Predictions of a model fitted to DFT for known or invented materials

When Sn on O-terminated diamond(001) is calculated with ML-r²SCAN with HSE06 band edges (remark: this method failed a lab check), the Schottky barrier height for electrons is 3.6 eV.
We ran ML-r²SCAN+rVV10 on rhombohedral sodium yttrium sulfide (R-3m) and found that its hole effective mass mh* is 1.0 m_e.